Estimated by a model fitted to DFT

[ML-HSE06] monoclinic HfO2 (P21/c), substitutional As on the Hf site paired with the H interstitial at nearest-neighbour distance: binding energy of the pair in charge state 0 = 0.86 eV
[ML-estimated HSE06] SiGe, ordered as zinc blende (the real alloy is random), P_Ge-S_Si pair (remark: shallow levels aren't counted): thermodynamic +1/0 level above the valence band = 0.92 eV
[estimated HSE06] ZnSe, In_i [+1], zinc-blende: kinetic barrier to long-range diffusion = 0.96 eV
[ML-predicted HSE06] theta-Al2O3, Cl atom at an interstitial site beside a Li atom occupying an Al site: binding energy for all-neutral constituents = 3.55 eV
[estimated HSE06] alpha-quartz SiO2 (P3221), F occupying one O site paired with the O interstitial at nearest-neighbour distance (remark: shallow levels aren't counted): (+1/0) level measured from the valence band maximum = 1.49 eV
[ML-predicted HSE06] w-AlN, V_N-Mn_i complex: binding energy of the +2 complex = 0.89 eV
[estimated HSE06] germanium, C on Ge's site next to Sb on Ge's site (remark: shallow levels aren't counted): ε(+1/0) referenced to the valence band edge = 0.64 eV
[ML-predicted HSE06] hexagonal BN, germanium atom occupying a boron site next to a tin atom occupying a boron site: reaction energy gain for Ge_B(-1) + Sn_B(-1) → Ge_B–Sn_B(-2) = -0.07 eV
[ML-estimated HSE06] zinc-blende AlAs (F-43m), complex of Mn at an interstitial site and the V_Al defect at nearest-neighbour separation (remark: shallow levels aren't counted): location of ε(+2/+1) above the valence band edge = 0.03 eV
[ML-estimated HSE06] InP (F-43m), +1 state of the Cl_P–V_P complex, zinc-blende: energy barrier for diffusion (excluding formation) = 2.25 eV
[ML-predicted HSE06] cuprite (Cu2O), Sb at a Cu site paired with a Be interstitial (remark: shallow levels aren't counted): +1/0 charge-state transition energy above the VBM = 1.41 eV
[ML-HSE06] monoclinic Ga2O3, complex of Sb occupying one Ga site and P substituting for O at nearest-neighbour separation: binding energy (positive if they attract) (Fermi level at the conduction band's bottom) = 0.64 eV
[ML-estimated HSE06] zircon, ZrSiO4, 1NN complex of an interstitial K atom with the Cl_O substitutional defect (remark: shallow levels aren't counted): ε(0/-2) − E_V = 6.22 eV
[ML-estimated HSE06] wurtzite BeO, 1NN complex of substitutional Se on the O site with substitutional O on the Be site (remark: shallow levels aren't counted): ε(-1/-2) referenced to the valence band edge = 5.89 eV
[ML-HSE06] CuAu-I ordered InGaAs2 (P-4m2), Be on Ga's site next to Nb on In's site, an ordered alloy: charge-conserving binding energy for Be_Ga(-1) + Nb_In(0) → Be_Ga–Nb_In(-1) = 0.04 eV
[estimated r2SCAN] hexagonal La2O3, vacancy-mediated Na_La (V_La partner) [-5]: migration barrier = 1.7 eV
[ML-predicted HSE06] diamond cubic Si (Fd-3m), complex of the Fe interstitial and the Si interstitial at nearest-neighbour separation (remark: shallow levels aren't counted): E(0/-1) − E_VBM = 1.1 eV
[surrogate HSE06] bixbyite In2O3, nearest-neighbour pair of one F atom in an interstitial position and substitutional As on the O site: binding energy (positive if they attract) (As_O(-1) + F_i(-1) → As_O–F_i(-2)) = -0.04 eV
[estimated HSE06] quartz-type GeO2, complex of a Na atom occupying a Ge site and substitutional W on the Ge sublattice: Fermi-level-dependent binding energy at the conduction band's bottom = 0.68 eV
[estimated HSE06] HfZrO4 (Pc), complex of substitutional Li on the Hf site and Be occupying one Zr site at nearest-neighbour separation, an ordered alloy (remark: shallow levels aren't counted): -1/-2 charge-state transition energy above the VBM = 1.61 eV
[estimated HSE06] 4H-SiC, Mg_Si-Zn_C complex (remark: shallow levels aren't counted): -2/-3 level relative to the VBM = 2.69 eV
[ML-estimated r2SCAN] LaAlO3, interstitial Hf carrying total charge +2, rhombohedral: rate-limiting migration barrier = 1.77 eV
[estimated HSE06] monoclinic ZrO2, complex of lithium substituting for zirconium and a nitrogen interstitial: binding energy (positive if they attract) (Li_Zr(-1) + N_i(+1) → Li_Zr–N_i(0)) = 3.37 eV
[ML-HSE06] alpha-GaN, C-on-N substitution in the first coordination shell of one Hf atom in place of a host Ga atom: neutral complex dissociation energy = 2.91 eV
[ML-estimated HSE06] InGaZnO4 (P2/m), Li_Zn-Na_Ga complex, an ordered alloy (remark: shallow levels aren't counted): position of the -2/-3 level above the VBM = 1.75 eV
[ML-predicted HSE06] alpha-SnO (P4/nmm), nearest-neighbor pair of a hydrogen atom at an interstitial site and a Ge_Sn substitution: binding energy in the neutral charge state = 0.2 eV
[ML-predicted HSE06] cubic diamond (C), complex of nitrogen replacing a carbon atom and a potassium interstitial (remark: shallow levels aren't counted): transition level above valence band (+1/0) = 2.76 eV
[ML-predicted HSE06] molybdenite (MoS2) (P63/mmc), complex of a Te_S substitution and a nickel atom at an interstitial site: defect-pair binding energy for Te_S(0) + Ni_i(+1) → Te_S–Ni_i(+1) = -0.04 eV
[ML-estimated HSE06] β-Si3N4, Cd_Si-Zn_Si complex (remark: shallow levels aren't counted): transition level above valence band (-1/-2) = 1.39 eV
[estimated HSE06] Si2N2O, +2 state of interstitially diffusing Re, orthorhombic: diffusion barrier = 0.86 eV
[ML-predicted r2SCAN] TaC (Fm-3m), vacancy-assisted Mn on C sites (with V_C), rock-salt: migration energy = 4.24 eV
[ML-estimated HSE06] zinc-blende GaAs (F-43m), Ta on Ga's site next to interstitial N (remark: shallow levels aren't counted): ε(0/-1) above the valence band maximum = 1.21 eV